Rough figures, taken from calculations and perturbed at random.

For substitutional Sn on Ge or Si sites at the Ge/Si(110) interface (2D concentration of 1.59×10¹⁴ atoms per cm²), the energy relative to the main interface site (in place of Si, in the interior of Si) expected from approximate HSE06 is about 0.0 eV.
[approximate HSE06] The transition level above valence band (+2/+1) for a phosphorus-on-indium antisite (P_In) in zincblende InP (No. 216) is 1.2 eV.
For the germanium–titanium complex (Ge_Si–Ti_Si) in β-Si3N4 (No. 176) (remark: Ge_Si–Ti_Si(-3) has rearranged away from the named sites; some electrons of Ge_Si–Ti_Si(-3) may be the host's own), the approximate HSE06 metastable transition level below conduction band (-2/-3) is about 1.2 eV.
In the case of Be migration by the vacancy mechanism in ZnO (P63mc, wurtzite, on Zn's site, paired with a vacancy of Zn, charge -2), the migration barrier (in all three dimensions) from approximate r2SCAN is about 1.3 eV.
For the electron barrier from the first layer into the second of the NaTaO3/KTaO3 heterojunction, pseudomorphic on KTaO3(001) (remark: this method failed a lab check: barrier for electrons), approximate dielectric-dependent hybrid + SOC yields -0.49 eV.
